Predictions of a model fitted to DFT for known or invented materials:

Pd in hcp Co at 600 K by ML-r²SCAN → free energy of solute segregation to grain boundaries -0.3 eV
bismuth in copper at 850 K by ML-r²SCAN → free energy of solute segregation to grain boundaries -1.0 eV
tellurium in ruthenium at 650 K by ML-r²SCAN → free energy of solute segregation to grain boundaries -1.0 eV
Ni in Ta at 500 K by ML-r²SCAN → free energy of solute segregation to grain boundaries -1.3 eV
gold in tantalum at 500 K by ML-r²SCAN → free energy of solute segregation to grain boundaries -0.6 eV
Nb in hcp Co at 700 K by ML-r²SCAN → free energy of solute segregation to grain boundaries -0.5 eV
Mg in hcp Co at 400 K by ML-r²SCAN → free energy of solute segregation to grain boundaries -0.5 eV
yttrium in ruthenium at 500 K by ML-r²SCAN → free energy of solute segregation to grain boundaries -1.1 eV
boron in nickel at 650 K by ML-r²SCAN → free energy of solute segregation to grain boundaries -1.6 eV
indium in silver at 850 K by ML-r²SCAN → free energy of solute segregation to grain boundaries -0.1 eV
tin in palladium at 550 K by ML-r²SCAN → free energy of solute segregation to grain boundaries -0.3 eV
fluorine in platinum at 400 K by ML-r²SCAN → free energy of solute segregation to grain boundaries -0.7 eV
indium in platinum at 500 K by ML-r²SCAN → free energy of solute segregation to grain boundaries -0.2 eV
bismuth in tantalum at 450 K by ML-r²SCAN → free energy of solute segregation to grain boundaries -0.8 eV
calcium in cobalt at 650 K by ML-r²SCAN → free energy of solute segregation to grain boundaries -1.5 eV
lithium in titanium at 750 K by ML-r²SCAN → free energy of solute segregation to grain boundaries -0.2 eV
potassium in hexagonal close-packed cobalt at 400 K by ML-r²SCAN → free energy of solute segregation to grain boundaries -1.8 eV
Zr in Al at 400 K by ML-r²SCAN → free energy of solute segregation to grain boundaries -0.5 eV
oxygen in copper at 500 K by ML-r²SCAN → free energy of solute segregation to grain boundaries -0.9 eV
potassium in hexagonal close-packed cobalt at 750 K by ML-r²SCAN → free energy of solute segregation to grain boundaries -1.7 eV
F in Al at 550 K by ML-r²SCAN → free energy of solute segregation to grain boundaries -0.8 eV
tellurium in titanium at 500 K by ML-r²SCAN → free energy of solute segregation to grain boundaries -0.5 eV
zinc in palladium at 450 K by ML-r²SCAN → free energy of solute segregation to grain boundaries -0.1 eV
manganese in platinum at 550 K by ML-r²SCAN → free energy of solute segregation to grain boundaries 0.1 eV
Bi in Rh at 500 K by ML-r²SCAN → free energy of solute segregation to grain boundaries -1.0 eV
iron in platinum at 600 K by ML-r²SCAN → free energy of solute segregation to grain boundaries 0.1 eV
platinum in hexagonal close-packed cobalt at 450 K by ML-r²SCAN → free energy of solute segregation to grain boundaries -0.2 eV
bismuth in copper at 450 K by ML-r²SCAN → free energy of solute segregation to grain boundaries -1.0 eV
manganese in rhodium at 750 K by ML-r²SCAN → free energy of solute segregation to grain boundaries -0.1 eV
Bi in Cu at 500 K by ML-r²SCAN → free energy of solute segregation to grain boundaries -1.0 eV
manganese in aluminum at 400 K by ML-r²SCAN → free energy of solute segregation to grain boundaries -0.1 eV
germanium in palladium at 600 K by ML-r²SCAN → free energy of solute segregation to grain boundaries -0.6 eV